Estimates for ideal, clean interfaces

crystal & method & remark & result \\
\hline
Co2B(101) with a LaCd(100) overlayer & ML-predicted r2SCAN+rVV10 & - & separation work 3.65 J/m2 \\
CoPt(101) with a CuSe2(101) overlayer & ML-predicted r2SCAN+rVV10 & - & separation work 2.11 J/m2 \\
Y5Ge3(10-10) with a NbB2(10-11) overlayer & ML-predicted r2SCAN+rVV10 & - & separation work 3.05 J/m2 \\
RbLuO2(10-14) with a LaSeF(0001) overlayer & ML-predicted r2SCAN+rVV10 & - & separation work 1.17 J/m2 \\
Ni(111) on TaN-ended Ta2N(−12−11) (ε-Fe2N structure) & ML-predicted r2SCAN+rVV10 & this method has passed no lab check, and failed one on pairs that react & ideal work of separation (W_sep) 4.43 J/m2 \\
YbHg(111) with a Gd2BiO2(101) overlayer & ML-predicted r2SCAN+rVV10 & - & separation work 1.34 J/m2 \\
BaMg2P2(0001) with an YI3(0001) overlayer & ML-predicted r2SCAN+rVV10 & - & separation work 0.27 J/m2 \\
Ti3AlC(100) with a PtSn(10-11) overlayer & ML-predicted r2SCAN+rVV10 & - & separation work 3.76 J/m2 \\
Pd3Sn(100) with a fcc Co(111) overlayer & ML-predicted r2SCAN+rVV10 & - & separation work 3.41 J/m2 \\
TaSi2(10-10) with a LaSn3(110) overlayer & ML-predicted r2SCAN+rVV10 & - & separation work 2.45 J/m2 \\
YPt2(111) with a FePt(001) overlayer & ML-predicted r2SCAN+rVV10 & - & separation work 3.75 J/m2 \\
AlF3(10-11) with a Se(10-10) overlayer & ML-predicted r2SCAN+rVV10 & - & separation work 0.2 J/m2 \\
tetragonal BaTiO3(100) with a K2PtS2(011) overlayer & ML-predicted r2SCAN+rVV10 & - & separation work 0.61 J/m2 \\
LuRh2(110) with a cubic TaN(100) overlayer & ML-predicted r2SCAN+rVV10 & - & separation work 3.2 J/m2 \\
CaAg(010) with a CoGa(110) overlayer & ML-predicted r2SCAN+rVV10 & - & separation work 1.94 J/m2 \\
Nb(110) on WO3(010) (monoclinic tungsten trioxide structure) & ML-predicted r2SCAN+rVV10 & this method failed a lab check: a work of adhesion's change between two substrates & ideal work of separation (W_sep) 2.61 J/m2 \\
Pm-3m TiRu(110) on Pmmn Cu3Sn(021) & ML-predicted r2SCAN+rVV10 & - & separation work 3.25 J/m2 \\
GdAlO3(001) with a CuAlS2(110) overlayer & ML-predicted r2SCAN+rVV10 & - & separation work 1.79 J/m2 \\
RbDyO2(10-14) with a Ho(10-10) overlayer & ML-predicted r2SCAN+rVV10 & this method failed a lab check: work of separation & separation work 1.52 J/m2 \\
Ti3Se4(10-10) with an AuSn(0001) overlayer & ML-predicted r2SCAN+rVV10 & - & separation work 1.29 J/m2 \\
P4/mbm Ta3B2(110) on P4/nmm TaMoN(001) & ML-predicted r2SCAN+rVV10 & - & separation work 3.26 J/m2 \\
NiSb(10-11) with a Ti(0001) overlayer & ML-predicted r2SCAN+rVV10 & - & separation work 3.67 J/m2 \\
NbRh3(100) with a BaMoO3(110) overlayer & ML-predicted r2SCAN+rVV10 & - & separation work 2.21 J/m2 \\
Hf(10-11) with a tetragonal MoO2(101) overlayer & ML-predicted r2SCAN+rVV10 & - & separation work 4.11 J/m2 \\
Pd2B(010) with a Cu15Si4(100) overlayer & ML-predicted r2SCAN+rVV10 & - & separation work 2.94 J/m2 \\
TaC(100) with a NbTe2(10-1) overlayer & ML-predicted r2SCAN+rVV10 & - & separation work 0.72 J/m2 \\
Sm2O2Se(01-11) with a NdSF(001) overlayer & ML-predicted r2SCAN+rVV10 & - & separation work 0.87 J/m2 \\
ferroelectric orthorhombic HfO2(110) with a Ta2O5(100) overlayer & ML-predicted r2SCAN+rVV10 & - & separation work 2.01 J/m2 \\
FePt(001) with a Dy(10-10) overlayer & ML-predicted r2SCAN+rVV10 & - & separation work 3.8 J/m2 \\
AlB2-type YSi2(10-10) with a TiAl(001) overlayer & ML-predicted r2SCAN+rVV10 & - & separation work 4.78 J/m2 \\
Ga(010) on top of YVO4(110) & ML-predicted r2SCAN+rVV10 & this method failed a lab check: a work of adhesion's change between two substrates & ideal work of separation (W_sep) 0.61 J/m2 \\
Mg(10-11) with a Ti2AlN(0001) overlayer & ML-predicted r2SCAN+rVV10 & - & separation work 2.75 J/m2 \\